Values estimated by a neural network (not first-principles results)

With ML-r2SCAN, we obtain for Pr₂O₂Te (I4/mmm, tetragonal) (absolute temperature 300 K) a κ_lat without phonon-isotope scattering of 7.7 W m⁻¹ K⁻¹.
With ML-r2SCAN, we obtain for Ca₆TeSe₂S₃ (P312, trigonal) an average lattice thermal conductivity κL at 300 K without isotope scattering (Boltzmann transport equation, r2SCAN) of 4.9 W m⁻¹ K⁻¹.
Calculations on Ga2H2ClF3 (C2/c) (temperature: 300) with ML-r2SCAN yield an average lattice thermal conductivity κL at 300 K without isotope scattering (Boltzmann transport equation, r2SCAN) of 1.97 W m⁻¹ K⁻¹.
With ML-r2SCAN, we obtain for Tl₆SiPb₃O₁₁ (Pnma, orthorhombic) an average lattice thermal conductivity κL at 300 K without isotope scattering (Boltzmann transport equation, r2SCAN) of 0.53 W m⁻¹ K⁻¹.
With ML-r2SCAN+rVV10, we obtain for (HXe)(CN) (R3m, rhombohedral) (absolute temperature 300 K) a κ_lat without phonon-isotope scattering of 3.3 W m⁻¹ K⁻¹.
Calculations on Mg₂GaRhO₅ (Cmc2₁, orthorhombic) (absolute temperature 300 K) with ML-r2SCAN yield a κ_lat without phonon-isotope scattering of 8.6 W m⁻¹ K⁻¹.
Calculations on Bi₂O₂S (R-3m, rhombohedral) with ML-r2SCAN+D4 yield an average lattice thermal conductivity κL at 300 K without isotope scattering (Boltzmann transport equation, r2SCAN) of 2.54 W m⁻¹ K⁻¹.
Calculations on SrCa₃Hf₄Si₄O₂₀ (C2/c, monoclinic) (absolute temperature 300 K) with ML-r2SCAN yield a κ_lat without phonon-isotope scattering of 1.77 W m⁻¹ K⁻¹.
With ML-r2SCAN+rVV10, we obtain for Cs₃YGe₂Se₁₂ (Pna2₁, orthorhombic) an average lattice thermal conductivity κL at 300 K without isotope scattering (Boltzmann transport equation, r2SCAN) of 0.35 W m⁻¹ K⁻¹.
With ML-r2SCAN+U, we obtain for PCrO₄ (Cmcm, orthorhombic) (absolute temperature 300 K) a κ_lat without phonon-isotope scattering of 30.2 W m⁻¹ K⁻¹.
With ML-r2SCAN, we obtain for SrPd(PO4)2 (C2/m) (at 300 K) a κ_lat without phonon-isotope scattering of 3.02 W m⁻¹ K⁻¹.
With ML-r2SCAN, we obtain for GeZr₇O₁₆ (Immm, orthorhombic) (absolute temperature 300 K) a κ_lat without phonon-isotope scattering of 5.2 W m⁻¹ K⁻¹.
With ML-r2SCAN, we obtain for Cr₂HgO₄ (I4₁/a, tetragonal) (absolute temperature 300 K) a κ_lat without phonon-isotope scattering of 7.1 W m⁻¹ K⁻¹.
Calculations on FrYF₄ (I4₁/a, tetragonal) (temperature: 300) with ML-r2SCAN yield an average lattice thermal conductivity κL at 300 K without isotope scattering (Boltzmann transport equation, r2SCAN) of 1.56 W m⁻¹ K⁻¹.
With ML-r2SCAN, we obtain for ZnGa₂SiP₄ (I-42m, tetragonal) (temperature: 300) an average lattice thermal conductivity κL at 300 K without isotope scattering (Boltzmann transport equation, r2SCAN) of 44 W m⁻¹ K⁻¹.
With ML-r2SCAN, we obtain for SrLaAlS₄ (P2₁/m, monoclinic) (absolute temperature 300 K) a κ_lat without phonon-isotope scattering of 1.07 W m⁻¹ K⁻¹.
With ML-r2SCAN, we obtain for GeTaO₄ (C2/m, monoclinic) (temperature: 300) an average lattice thermal conductivity κL at 300 K without isotope scattering (Boltzmann transport equation, r2SCAN) of 9.1 W m⁻¹ K⁻¹.
Calculations on RbAsO₂(IO₃)₂ (P-1, triclinic) (absolute temperature 300 K) with ML-r2SCAN yield a κ_lat without phonon-isotope scattering of 1.04 W m⁻¹ K⁻¹.
Calculations on NiMnTeO₆ (P4₂nm, tetragonal) (absolute temperature 300 K) with ML-r2SCAN+U yield a κ_lat without phonon-isotope scattering of 28.1 W m⁻¹ K⁻¹.
With ML-r2SCAN+rVV10, we obtain for LiGaTe₂ (I-42d, tetragonal) (absolute temperature 300 K) a κ_lat without phonon-isotope scattering of 6.0 W m⁻¹ K⁻¹.
Calculations on Mg₁₁CdS₁₂ (P-3m1, trigonal) (temperature: 300) with ML-r2SCAN yield an average lattice thermal conductivity κL at 300 K without isotope scattering (Boltzmann transport equation, r2SCAN) of 4.9 W m⁻¹ K⁻¹.
Calculations on HoFr2InO4 (P-3m1) (at 300 K) with ML-r2SCAN yield a κ_lat without phonon-isotope scattering of 4.4 W m⁻¹ K⁻¹.
Calculations on Cs₂Ag₂BaCl₆ (C2/m, monoclinic) (absolute temperature 300 K) with ML-r2SCAN+rVV10 yield a κ_lat without phonon-isotope scattering of 0.36 W m⁻¹ K⁻¹.
With ML-r2SCAN, we obtain for Mg₁₂SeS₉O₂ (Pmn2₁, orthorhombic) (temperature: 300) an average lattice thermal conductivity κL at 300 K without isotope scattering (Boltzmann transport equation, r2SCAN) of 8.6 W m⁻¹ K⁻¹.